| crystal | symmetry | case | method | remark | result |
|---|---|---|---|---|---|
| a-Si$_{0.68}$Al$_{0.24}$Ta$_{0.08}$O$_x$ | - | - | ML-HSE06 | a learned potential made the glass | estimated band gap (tail states included) 5.35 eV |
| RuGe4 | Ccce | (110) surface | ML-r2SCAN | - | WF 4.55 eV |
| monolayer MoSSe (S side down) on RuAl(110) | - | - | ML-r2SCAN+rVV10 | - | W$_{ad}$ (unrelaxed) 1.64 J m⁻² |
| AgAl$_2$O$_4$ (silver aluminum oxide) | P1 | - | ML-r2SCAN | without LO-TO splitting | top zone-centre optical mode 813 1/cm |